Surrogate-model predictions

1. polar orthorhombic HfO₂ in Pca2₁, orthorhombic, Sc_Hf-W_Hf complex: ML-HSE06 hybrid DFT (remark: shallow levels aren't counted) (+/0) thermodynamic transition level above the valence band edge 3.18 eV
2. C1 Si1 in F4̄3m, cubic, diffusion of the Mg_C-V_C complex, 3C, charge state -4: estimated r2SCAN meta-GGA migration barrier 4.7 eV